Learned estimates of DFT results for real and hypothetical materials (not simulated directly).

[ML-r2SCAN+rVV10 with HSE06 band edges] Al (110) contact to CaTiO₃ (001) (remark: this method failed a lab check): E_c − E_F at the interface = 0.2 eV
[ML-RPBE] ZrV3Mn4 (Pmm2), (001) surface: E_ad of H using RPBE = -0.7 eV
[ML-r2SCAN+rVV10] B14H12BrN5 (P-1): predicted bandgap = 3.8 eV
[ML-r2SCAN] palladium, single rhodium impurity atom: heat of solution with respect to the pure elemental solute = 0.2 eV